BaIn$_{4}$Fe$_{2}$Se$_{10}$ (barium indium iron selenide) (space group C2/m) / ML-r2SCAN+rVV10 / hole effective mass m$_{h}$* 1.58 m0
rubidium hexafluoroscandate (Rb$_{3}$ScF$_{6}$) (space group Fm-3m) / ML-r2SCAN / hole effective mass m$_{h}$* 11.6 m0
HfTl$_{2}$I$_{2}$Cl$_{4}$ (space group I4/mmm) / ML-r2SCAN+rVV10 / hole effective mass m$_{h}$* 1.18 m0
C$_{4}$H$_{5}$CuN$_{2}$S$_{3}$ (space group P2$_{1}$/c) / ML-r2SCAN+rVV10 / hole effective mass m$_{h}$* 4.6 m0
NiSnB$_{2}$O$_{6}$ (space group R-3) / ML-r2SCAN+U / hole effective mass m$_{h}$* 3.3 m0
BaSrBiI (barium strontium bismuth iodide) (space group R3m) / ML-r2SCAN+rVV10 / hole effective mass m$_{h}$* 1.60 m0
Sc2Ge2O7 (space group P21/c) / ML-r2SCAN / hole effective mass m$_{h}$* 3.5 m0
Rb5AgBi2 (space group P63/mmc) / ML-r2SCAN+rVV10 / hole effective mass m$_{h}$* 2.33 m0
LiDyBiBO5 (space group P2/m) / ML-r2SCAN+rVV10, without spin-orbit coupling, averaged at 300 K, over all directions / ⟨m$_{h}$*⟩ 1.97 m0
SnYCuS₃ (space group #63) / ML-r2SCAN / hole effective mass m$_{h}$* 1.17 m0
KRb2SiOsO6 (space group I4/mmm) / ML-r2SCAN / hole effective mass m$_{h}$* 5.1 m0
Ac$_{2}$Se$_{3}$ (actinium selenide) (space group I4$_{1}$md) / ML-r2SCAN+U / hole effective mass m$_{h}$* 0.90 m0